monoclinic AgCuCrF6 in C2/c by ML-r²SCAN (remark: without LO-TO splitting) -> top optical phonon 560 cm⁻¹
tetragonal ScHfMoS6 in P4_2nm by ML-r2SCAN+U (remark: without LO-TO splitting) -> top optical phonon 398 cm⁻¹
ZrTcCl2O5 in P-1 by ML-r2SCAN+rVV10 (remark: without LO-TO splitting) -> top optical phonon 957 cm⁻¹
monoclinic C14H8K2O4 in P2_1/c by ML-r2SCAN+rVV10 (remark: without LO-TO splitting) -> top optical phonon 3230 cm⁻¹
tetragonal UFeCu2C in I4/mmm by ML-r²SCAN (remark: without LO-TO splitting) -> top optical phonon 716 cm⁻¹
cubic Pr2Co12P7 in I-43m by ML-r²SCAN (remark: without LO-TO splitting) -> top optical phonon 432 cm⁻¹
trigonal RaBe2SnS4 in P31c by ML-r2SCAN+rVV10 (remark: without LO-TO splitting) -> top optical phonon 572 cm⁻¹
monoclinic Mg2Si2SbP3 in C2 by ML-r²SCAN (remark: without LO-TO splitting) -> top optical phonon 465 cm⁻¹
monoclinic MgAu2F8 in P2_1/c by ML-r²SCAN (remark: without LO-TO splitting) -> top optical phonon 651 cm⁻¹
monoclinic LiSrC3O3N3 in C2/c by ML-r²SCAN (remark: without LO-TO splitting) -> top optical phonon 1641 cm⁻¹
trigonal Ba2SrO3 in P-3m1 by ML-r²SCAN (remark: without LO-TO splitting) -> top optical phonon 403 cm⁻¹
tetragonal Ag2Cu2Se3 in I4_1/amd by ML-r²SCAN (remark: without LO-TO splitting) -> top optical phonon 240 cm⁻¹
monoclinic Mg10Zn2Sn2B4P2O27 in C2/m by ML-r²SCAN (remark: without LO-TO splitting) -> top optical phonon 1432 cm⁻¹
Lu(OH)2F in P21/m by ML-r2SCAN+rVV10 (remark: without LO-TO splitting) -> top optical phonon 3775 cm⁻¹
Rb3YPu2Te6 in C2/m by ML-r²SCAN (remark: without LO-TO splitting) -> top optical phonon 154 cm⁻¹
monoclinic LaYTeO6 in P2_1/c by ML-r²SCAN (remark: without LO-TO splitting) -> top optical phonon 737 cm⁻¹